These calculated values have been blurred a little, so none is exact.

When Ga_Si at the a-Ti0.50Si0.50/Si contact (plane 4, site 1, 4 Si neighbours, sample 6) is treated with approximate r2SCAN (VASP, relaxed), the change in electron Schottky barrier height is about 0.72 eV.
For Ga for Si in plane 2 (site 4, with 1 Ti and 4 Si as neighbours) at a contact of amorphous Ti0.50Si0.50 on Si, sample 15, the change in electron Schottky barrier height expected from approximate r2SCAN (Ansatz, on VASP's structure) is about 0.18 eV.
The entry for Ga_Si at the a-Ti0.33Si0.67/Si contact (plane 2, site 1, 4 Si neighbours, sample 2) records the approximate r2SCAN (VASP, relaxed) change in electron Schottky barrier height as 0.08 eV.
Approximate r2SCAN (Ansatz, on VASP's structure) | B_Si at the a-Ti0.50Si0.50/Si contact (plane 2, site 1, 4 Si neighbours, sample 23) | change in electron Schottky barrier height | 0.03 eV
Based on approximate r2SCAN (VASP, relaxed), the change in electron Schottky barrier height for Ga_Si at the a-Ti0.50(Si,Ge)0.50/Si0.5Ge0.5 contact (sample 14, plane 2, site 1, neighbours: 2 Ge, 2 Si) is estimated at 0.22 eV.
Next is P substituting for Si in atomic layer 2 of the interface between amorphous Zr0.50Si0.50 and Si (site 2, coordinated by 1 Zr and 4 Si, sample 2), where approximate r2SCAN (VASP, unrelaxed, k points: 4) puts the change in electron Schottky barrier height at -0.01 eV.
Question: For Ga for Ge in plane 3 (site 4, with 2 Ge and 2 Si as neighbours) at a contact of amorphous Ti0.50(Si,Ge)0.50 on Si0.5Ge0.5, sample 1, what is the change in electron Schottky barrier height in approximate HSE06 + spin-orbit coupling? Answer: about 0.47 eV.
System: P_Si at the a-Ti0.50Si0.50/Si contact (plane 3, site 4, 4 Si neighbours, sample 15); functional: approximate HSE06 + spin-orbit coupling; change in electron Schottky barrier height: about -0.6 eV.
For B_Si at the a-Ti0.50Si0.50/Si contact (plane 3, site 1, 4 Si neighbours, sample 27), we find the approximate r2SCAN (Ansatz, unrelaxed) change in electron Schottky barrier height to be about 0.4 eV.
We consider substitutional Ga on Si site 10 (7 Ni and 2 Si neighbors) in the film of the amorphous Ni0.50Si0.50/Si contact (sample 3), for which the approximate HSE06 + spin-orbit coupling change in electron Schottky barrier height is about 0.2 eV.
Approximate r2SCAN (VASP, relaxed) change in electron Schottky barrier height for B_Si at the a-Ti0.50Si0.50/Si contact (plane 3, site 1, 4 Si neighbours, sample 21): about 0.57 eV.
For a system consisting of P_Si at the a-Co0.50Si0.50/Si contact (plane 4, site 2, 4 Si neighbours, sample 1), the approximate r2SCAN (VASP, relaxed, k points: 4) change in electron Schottky barrier height is about -0.48 eV.
The change in electron Schottky barrier height for Sb for Ge in plane 3 (site 1, with 4 Ge as neighbours) at a contact of amorphous Ti0.50Ge0.50 on Ge, sample 2, according to approximate HSE06 + spin-orbit coupling, is about -0.4 eV.
If approximate r2SCAN (VASP, relaxed, k points: 4) is used for substitutional P on Si site 3 (3 Y and 3 Si neighbors) in the film of the amorphous Y0.33Si0.67/Si contact (sample 4), the resulting change in electron Schottky barrier height is 0.07 eV.
Modelling B substituting for Si in atomic layer 1 of the interface between amorphous Zr0.50Si0.50 and Si (site 2, coordinated by 4 Zr and 3 Si, sample 4) with approximate r2SCAN (Ansatz, unrelaxed), one finds that the change in electron Schottky barrier height is 0.04 eV.
Estimated change in electron Schottky barrier height for In_Si at the a-Ti0.50Si0.50/Si contact (plane 5, site 1, 4 Si neighbours, sample 10) (approximate r2SCAN (VASP, relaxed)): 0.86 eV.
The approximate r2SCAN (Ansatz, on VASP's structure) data give the change in electron Schottky barrier height for As for Si in plane 2 (site 4, with 1 Ni, 2 Ge and 2 Si as neighbours) at a contact of amorphous Ni0.50(Si,Ge)0.50 on Si0.5Ge0.5, sample 4 as about -0.20 eV.
The approximate r2SCAN (VASP, unrelaxed, k points: 4) number for the change in electron Schottky barrier height of P_Si at the a-Ti0.33(Si,Ge)0.67/Si0.5Ge0.5 contact (sample 3, plane 3, site 1, neighbours: 1 Ge, 3 Si) is about -0.69 eV.
